Task: estimate the ML-r2SCAN+rVV10 with HSE06 band edges result for monolayer ZrSe3 on In(001) (remark: this method failed a lab check).
Answer: n-type Schottky barrier height 0.38 eV